Within ML-r2SCAN, Zn3Ru4V in #166 is found to have a bulk over shear modulus of 2.49.
Within ML-r2SCAN, Ga2La in #139 is found to have a bulk over shear modulus of 1.36.
Cu3Co in #65 was studied in ML-r2SCAN, where its bulk over shear modulus equals 2.62.
Within ML-r2SCAN, FeNb5O14 in P1 is found to have a bulk over shear modulus of 2.26.
Within ML-r2SCAN, BaPb2 in P63/mmc is found to have a bulk over shear modulus of 1.77.
Ag2Mo in #194 was studied in ML-r2SCAN, where its bulk over shear modulus equals 3.04.
Ga2Al4SmYb2F3 in #47 was studied in ML-r2SCAN, where its bulk over shear modulus equals 1.54.
Within ML-r²SCAN+rVV10, RbAuSe in #148 is found to have a bulk over shear modulus of 2.54.
Within ML-r²SCAN+rVV10, B10H14Cl2MnN2O2 in #2 is found to have a bulk over shear modulus of 2.27.
Within ML-r2SCAN, ZrTi2C3 in #62 is found to have a bulk over shear modulus of 1.36.
Within ML-r2SCAN, La2U3Mn3B13C in Pmm2 is found to have a bulk over shear modulus of 1.125.
Within ML-r2SCAN, Ba4Al in Pm-3m is found to have a bulk over shear modulus of 1.58.
Within ML-r2SCAN, IrTi3 in #182 is found to have a bulk over shear modulus of 3.43.
CoTi4SrH4O16 in #12 was studied in ML-r²SCAN+U, where its bulk over shear modulus equals 1.89.
Within ML-r2SCAN, AlHf4AsN2 in #187 is found to have a bulk over shear modulus of 1.53.
Al2Ru2SrC in #164 was studied in ML-r2SCAN, where its bulk over shear modulus equals 1.53.